Approximate values from a learned model (not simulated directly)

Task: estimate the ML-HSE06 + spin-orbit coupling result for a Ga₀.₅In₀.₅Sb/Ga₀.₉₃₇₅Al₀.₀₆₂₅Sb heterostructure on a (001) GaSb substrate (remark: this method failed a lab check).
Answer: conduction-band offset (second layer minus the first layer) 0.1 eV

Task: estimate the ML-HSE06 + spin-orbit coupling result for a Ga₀.₈₇₅In₀.₁₂₅As/Al₀.₃₇₅Ga₀.₆₂₅As₀.₉₃₇₅Sb₀.₀₆₂₅ heterostructure on a (001) In₀.₁₂₅Ga₀.₈₇₅As substrate (remark: this method failed a lab check).
Answer: conduction-band offset (second layer minus the first layer) 0.4 eV

Task: estimate the ML-HSE06 + spin-orbit coupling result for a Ga₀.₄₃₇₅In₀.₅₆₂₅As/In₀.₀₆₂₅Al₀.₉₃₇₅As₀.₄₃₇₅Sb₀.₅₆₂₅ heterostructure on a (110) InP substrate (remark: this method failed a lab check).
Answer: conduction-band offset (second layer minus the first layer) 0.8 eV

Task: estimate the ML-HSE06 + spin-orbit coupling result for InP/In0.1875Ga0.8125P on GaAs(001) (remark: this method failed a lab check).
Answer: conduction-band offset (second layer minus the first layer) 0.4 eV

Task: estimate the ML-HSE06 + spin-orbit coupling result for InP/GaAs0.25Sb0.75 on InP(001) (remark: this method failed a lab check).
Answer: conduction-band offset (second layer minus the first layer) 0.3 eV

Task: estimate the ML-HSE06 + spin-orbit coupling result for an Al₀.₈₁₂₅In₀.₁₈₇₅N/Ga₀.₂₅Al₀.₇₅N heterostructure on a (0001) AlN substrate (remark: this method failed a lab check).
Answer: conduction-band offset (second layer minus the first layer) 0.8 eV

Q: What does ML-HSE06 + spin-orbit coupling give for Si0.96875Ge0.03125/Si0.59375Ge0.40625 on Si0.3125Ge0.6875(001) (remark: this method failed a lab check)?
A: The conduction-band offset (second layer minus the first layer) is 0.3 eV.

Q: What does ML-HSE06 + spin-orbit coupling give for Al0.1875Ga0.8125P0.6875Sb0.3125/CdS on GaAs0.75P0.25(001) (remark: this method failed a lab check)?
A: The conduction-band offset (second layer minus the first layer) is -0.9 eV.

Q: What does ML-HSE06 + spin-orbit coupling give for an In₀.₇₅Ga₀.₂₅As₀.₁₈₇₅P₀.₈₁₂₅/Ga₀.₉₃₇₅In₀.₀₆₂₅As heterostructure on a (001) Al₀.₃₇₅Ga₀.₆₂₅As substrate (remark: this method failed a lab check)?
A: The conduction-band offset (second layer minus the first layer) is 0.1 eV.

Task: estimate the ML-HSE06 + spin-orbit coupling result for a Sn₀.₁₂₅Si₀.₈₇₅/Sn₀.₀₃₁₂₅Si₀.₉₆₈₇₅ heterostructure on a (110) In₀.₁₂₅Ga₀.₈₇₅As substrate (remark: this method failed a lab check).
Answer: conduction-band offset (second layer minus the first layer) -0.1 eV

Q: What does ML-HSE06 + spin-orbit coupling give for a GaAs/Si heterostructure on a (001) Si₀.₇₅Ge₀.₂₅ substrate (remark: this method failed a lab check)?
A: The conduction-band offset (second layer minus the first layer) is -0.5 eV.

Q: What does ML-HSE06 + spin-orbit coupling give for a GaN/Al₀.₈₇₅In₀.₁₂₅As heterostructure on a (001) InP substrate (remark: this method failed a lab check)?
A: The conduction-band offset (second layer minus the first layer) is 0.3 eV.